Surrogate-model predictions

GaS(0001) (P6_3/mmc) with an Y3Ge4(001) (Cmcm) overlayer | surrogate r2SCAN+rVV10 (remark: this method failed a lab check: work of separation) | work of separation 0.6 J/m2
Li(110) on top of B-terminated Mo2B(001) (CuAl2 structure) | surrogate r2SCAN+rVV10 (remark: this method has passed no lab check, and failed one on pairs that react) | work of separation 2.4 J/m2
AlGaN2(110) (Pmc2_1) [wurtzite (10-10)] with a Cu2O(111) (Pn-3m) overlayer | surrogate r2SCAN+rVV10 | work of separation 2.4 J/m2
Pm-3m ScPt3(100) on P63/mmc PtSb(10-10) | surrogate r2SCAN+rVV10 | work of separation 2.5 J/m2
PtAl(111) (P2_13) with a Cu(111) (Fm-3m) overlayer | surrogate r2SCAN+rVV10 | work of separation 3.3 J/m2
ZrPtGe(100) (Pnma) with a Cu(111) (Fm-3m) overlayer | surrogate r2SCAN+rVV10 | work of separation 3.4 J/m2
Fddd TiGe2(111) on P63/mmc Ti2GaN(0001) | surrogate r2SCAN+rVV10 | work of separation 3.8 J/m2
BaNb7O9(001) (P4/mmm) with a LaTe(100) (Fm-3m) overlayer | surrogate r2SCAN+rVV10 | work of separation 1.2 J/m2